rhombohedral In-Ga-Sn compound InGa14Sn (R-3m, no. 166) by ML-r2SCAN => resistivity–mean free path product along the best axis 8.7 ×10⁻¹⁶ Ω m²
rhombohedral Ag3SeI (R3, no. 146) by ML-r2SCAN => frequency of the highest polar LO mode 172 cm^-1
La2NpTaI6 (P21/c) by ML-r2SCAN => formation enthalpy with spin-orbit coupling -1.26 eV/atom
tetragonal Ca3Ru2O7 (bilayer calcium ruthenate) (I4/mmm, no. 139), neutral point defect v_O, O-rich growth conditions by ML-r2SCAN => energy of formation with atoms fixed at their unrelaxed positions 4.22 eV
cubic Ba2PdZrO6 (barium palladium zirconium oxide) (Fm-3m, no. 225) by ML-r2SCAN => density-of-states mass of conduction electrons 2.60 mₑ
tetragonal Ga2AcO4F (P4/mmm, no. 123) by ML-r2SCAN => estimated hydrostatic deformation potential of the lowest direct gap (dE/d ln V) -7.06 eV
tetragonal Nb-Zn-Ru compound NbZnRu2 (P4/mmm, no. 123) by ML-r2SCAN => stiffness coefficient c33 339 GPa
tetragonal Nb2Ni2InSb (niobium nickel indium antimonide) (I-42d, no. 122) by ML-HSE06 => estimated band gap with SOC 0.51 eV
cubic V-Pd-Mg-Zn compound VPdMgZn (F-43m, no. 216) by ML-r2SCAN => stiffness coefficient c44 88.5 GPa
Cd2ZnSe2S (Imm2), at 300 K by ML-r2SCAN => frequency at which the normalised accumulated lattice thermal conductivity reaches 90% 69.9 cm^-1
orthorhombic La4MgGe9Pd4 (Cmcm, no. 63) by ML-r2SCAN => absorptive part ε_2 of the complex permittivity for 633 nm light 18.3
tetragonal Ga2PtSiS6 (P-4, no. 81) by ML-r²SCAN+rVV10 shifted to the HSE06 gap => 589 nm birefringence 0.206
trigonal Pb3Mn3TeO14As2 (P321, no. 150) by ML-r²SCAN+U shifted to the HSE06 gap => refractive index at 589 nm 1.99
Er3NiAl3Ge2 (P-62m) by ML-r2SCAN (remark: probably metallic, and in good metals electrons carry most of the heat) => minimal lattice thermal conductivity (k_min) 0.86 W/(m·K)
triclinic Zn2Al4ZrThO12 (P-1, no. 2) by ML-r²SCAN + SOC => energy separation of the spin-split conduction bands 0.0 meV
orthorhombic Pt-Ga-Sc compound Pt3GaSc2 (Cmcm, no. 63) by ML-r2SCAN => Im ε_inter at ħω = 0.75 eV 42.2
monoclinic YSc3S6 (yttrium scandium sulfide) (P21/m, no. 11), point defect H_i, defect formation energy minimized over growth conditions by ML-r²SCAN with HSE06 band edges (remark: further charges may be stable) => defect formation energy of the -1 charge state for E_F at the valence band edge 3.30 eV
hexagonal ScN (scandium mononitride) (P63mc, no. 186), point defect v_Sc by ML-HSE06 (remark: further charges may be stable) => (0/-) acceptor level below the conduction band 2.25 eV
VMnTi (I4mm) by ML-r2SCAN => Young modulus 159 GPa
trigonal Bi2Se (bismuth selenide) (P-3m1, no. 164) by ML-r²SCAN+rVV10 => bulk modulus (K) 33 GPa
tetragonal Ca-Pt-Zn-Sn compound Ca2Pt3Zn4Sn (P-4m2, no. 115) by ML-r2SCAN => Im ε_inter at ħω = 1.25 eV 29.5
orthorhombic Hf-Nb-Al compound Hf3Nb3Al2 (Pmmm, no. 47) by ML-r2SCAN => bulk modulus (K) 135 GPa
hexagonal Sc10Sn3Sb3 (scandium tin antimonide) (P-62m, no. 189) by ML-r²SCAN+rVV10 => root-mean-square Fermi velocity 2.32 ×10⁵ m/s
triclinic Ca2KF6 (calcium potassium fluoride) (P-1, no. 2) by ML-r2SCAN => magnetization M 0.079 Bohr magnetons per atom